Task: estimate the ML-r2SCAN+rVV10 result for CdZn3Mg8Te12 (P41212) (temperature: 300 K).
Answer: lattice thermal conductivity 4.5 W m⁻¹ K⁻¹

Q: What does ML-r2SCAN+U give for gallium ferrite (FeGaO3) (Pnma) (temperature: 300 K)?
A: The lattice thermal conductivity is 7.3 W m⁻¹ K⁻¹.

Q: What does ML-r2SCAN+U give for barium nickelate (BaNiO3) (R-3m) (temperature: 300 K)?
A: The lattice thermal conductivity is 6.4 W m⁻¹ K⁻¹.

Q: What does ML-r2SCAN+rVV10 give for Zn2CdSe3 (Cc) (temperature: 300 K)?
A: The lattice thermal conductivity is 6.0 W m⁻¹ K⁻¹.

Task: estimate the ML-r2SCAN+rVV10 result for B4Sb3As (P-43m) (temperature: 300 K).
Answer: lattice thermal conductivity 140 W m⁻¹ K⁻¹

Task: estimate the ML-DFT (r2SCAN) result for RhGaMg3O6 (R3m) (temperature: 300 K).
Answer: lattice thermal conductivity 27.7 W m⁻¹ K⁻¹

Q: What does ML-DFT (r2SCAN) give for Sr3CoRhO6 (R-3c) (at 300 K)?
A: The lattice thermal conductivity is 2.65 W m⁻¹ K⁻¹.

Task: estimate the ML-DFT (r2SCAN) result for CsMg2BO3Br2 (R32) (temperature: 300 K).
Answer: lattice thermal conductivity 1.31 W m⁻¹ K⁻¹

Task: estimate the ML-DFT (r2SCAN) result for PdCO3 (P-3m1) (temperature: 300 K).
Answer: lattice thermal conductivity 9.6 W m⁻¹ K⁻¹

Q: What does ML-r2SCAN+rVV10 give for InGaSb2 (I-42d) (at 300 K)?
A: The lattice thermal conductivity is 13.0 W m⁻¹ K⁻¹.

Q: What does ML-DFT (r2SCAN) give for yttrium oxyselenide (Y2O2Se) (P-3m1) (temperature: 300 K)?
A: The lattice thermal conductivity is 15.5 W m⁻¹ K⁻¹.

Task: estimate the ML-r2SCAN+rVV10 result for HgCa2Se3 (Cc) (at 300 K).
Answer: lattice thermal conductivity 0.66 W m⁻¹ K⁻¹